Surrogate-model predictions

tetragonal Pt3Ge(101) on top of tetragonal FePt(101) by ML-estimated r²SCAN+rVV10 => work of separation 3.32 J/m²
tetragonal Ta2B(211) on top of cubic Cr(110) by ML-estimated r²SCAN+rVV10 => work of separation 4.69 J/m²
orthorhombic CaAg(111) on top of rhombohedral Ni3C(11-23) by ML-estimated r²SCAN+rVV10 => work of separation 2.7 J/m²
cubic ZrRu(100) on top of rhombohedral RbLuO2(10-14) by ML-estimated r²SCAN+rVV10 (remark: this method failed a lab check: work of separation) => work of separation 1.6 J/m²
tetragonal MnGa(001) on top of orthorhombic Cr3C(001) by ML-estimated r²SCAN+rVV10 => work of separation 5.01 J/m²
trigonal Pr2O2S(0001) on top of cubic LiF(100) by ML-estimated r²SCAN+rVV10 => work of separation 0.48 J/m²
Nb-terminated aluminium diboride-structured NbB2(0001)–Zn(0001) interface by ML-estimated r²SCAN+rVV10 (remark: this method has passed no lab check, and failed one on pairs that react) => work of separation 3.43 J/m²
SiO2(001) (α-cristobalite type)–Pt3Sn(111) interface by ML-estimated r²SCAN+rVV10 (remark: this method failed a lab check: a work of adhesion's change between two substrates) => work of separation 1.58 J/m²
TiSi2(010) (Fddd) on top of hexagonal Cr2AlC(0001) by ML-estimated r²SCAN+rVV10 => work of separation 4.64 J/m²
cubic YSb(100) on top of trigonal HfS2(0001) by ML-estimated r²SCAN+rVV10 (remark: this method failed a lab check: work of separation) => work of separation 0.43 J/m²
tetragonal YPO4(100) on top of cubic Rb2SnCl6(111) by ML-estimated r²SCAN+rVV10 => work of separation 0.57 J/m²
orthorhombic FeAs2(010) on top of cubic KMgH3(110) by ML-estimated r²SCAN+rVV10 => work of separation 1.01 J/m²
cubic Si(111) on top of cubic BAs(111)A by ML-estimated r²SCAN+rVV10 => work of separation 2.49 J/m²
cubic ZnS(110) on top of orthorhombic CaTiO3(001) by ML-estimated r²SCAN+rVV10 => work of separation 1.04 J/m²
cubic Ho2O3(100) on top of cubic Cs2ZrCl6(100) by ML-estimated r²SCAN+rVV10 => work of separation 0.61 J/m²
F-43m AlAs(110) on Fddd Sc2Se3(001) by ML-estimated r²SCAN+rVV10 => work of separation 1.24 J/m²
cubic ZnSe(110) on top of hexagonal CaIn2P2(10-10) by ML-estimated r²SCAN+rVV10 => work of separation 0.66 J/m²
hexagonal MoC(10-10) on top of cubic TiPtGe(100) by ML-estimated r²SCAN+rVV10 (remark: this method failed a lab check: work of separation) => work of separation 3.6 J/m²
P6/mmm BaAg5(10-10) on P3121 BaZnO2(10-10) by ML-estimated r²SCAN+rVV10 (remark: this method failed a lab check: work of separation) => work of separation 1.46 J/m²
C2/m Zn2V2O7(111) on C2/c CaAl4O7(110) by ML-estimated r²SCAN+rVV10 => work of separation 1.78 J/m²
tetragonal Nb21S8(100) on top of orthorhombic FeAl6(100) by ML-estimated r²SCAN+rVV10 => work of separation 2.66 J/m²
rhombohedral RbLuS2(0001) on top of cubic BaSe(100) by ML-estimated r²SCAN+rVV10 => work of separation 0.17 J/m²
tetragonal TiH2(101) on top of tetragonal Ag2ZnSnS4(001) by ML-estimated r²SCAN+rVV10 (remark: this method failed a lab check: work of separation) => work of separation 0.77 J/m²
cubic NbN(100) on top of cubic Na2S(110) by ML-estimated r²SCAN+rVV10 (remark: this method failed a lab check: work of separation) => work of separation 0.86 J/m²